Learned estimates of DFT results for materials that may not exist (not calculations):

ML-r²SCAN gives LaV5CrMo5 (C2/m) an absorptive part of the interband relative permittivity at 3 eV of 22.5.
ML-r²SCAN predicts that CsPtMoO6 (P312) has a spin polarisation of the current of -96 %.
ML-r²SCAN predicts that MnNi4Cu4 (I4/mmm) has an absorptive part of the interband relative permittivity at 1.5 eV of 24.8.
ML-r²SCAN predicts that Sr11Fe2Si12Ge2 (C2) has a largest local spin moment inside an integration sphere of 2.41 Bohr magnetons.
ML-r²SCAN shifted to the HSE06 gap predicts that Cs4ZrO4 (P-1) has a birefringence Δn at long wavelengths of 0.0190.
ML-r²SCAN with spin–orbit coupling gives Cs2NaYBr6 (Fm-3m) a linear-in-k valence-band spin-splitting parameter of 0.0000 eV Å.
ML-r²SCAN shifted to the HSE06 gap gives Rb2IrO2F4 (C2/m) a n∞ of 1.87.
ML-r²SCAN predicts that MgZr4Se8 (F-43m) has a vibrational free energy F_vib at T = 200 K of 0.9 meV per atom.